Surrogate-model predictions

Formula	Functional	Remark	Work of separation [J/m²]
hexagonal NaO(10-10) covered by cubic Sc3InN(110)	ML-r²SCAN+rVV10	this method failed a lab check: work of separation	5.12
RuO2(101) covered by NiAl(110)	ML-r²SCAN+rVV10	this method has passed no lab check, and failed one on pairs that react	2.96
orthorhombic TlI(010) covered by orthorhombic Ag2SiO3(010)	ML-r²SCAN+rVV10	-	1
Fm-3m Pt(111) on Im-3m V(110)	ML-r²SCAN+rVV10	-	6.66
BeO(10−10) covered by Pd(001)	ML-r²SCAN+rVV10	this method failed a lab check: a work of adhesion's change between two substrates	0.9
orthorhombic Rb2P3(111) covered by rhombohedral PdCoO2(01-12)	ML-r²SCAN+rVV10	this method failed a lab check: work of separation	0.85
Fm-3m NaI(100) on P63/mmc MoTe2(0001)	ML-r²SCAN+rVV10	-	0.24
Pa-3 PdAs2(100) on P-4m2 AlInAs2(100) [zincblende (110)]	ML-r²SCAN+rVV10	this method failed a lab check: work of separation	1.25
tetragonal Cu2ZnGeS4(001) covered by trigonal Ho2O2Se(01-11)	ML-r²SCAN+rVV10	-	0.63
orthorhombic TiGe2(010) covered by orthorhombic CrB(021)	ML-r²SCAN+rVV10	-	3.41
rhombohedral NiS(11-20) covered by hexagonal Ru(0001)	ML-r²SCAN+rVV10	-	2.92
hexagonal MnTe(0001) covered by cubic InP(111)A	ML-r²SCAN+rVV10	-	1.28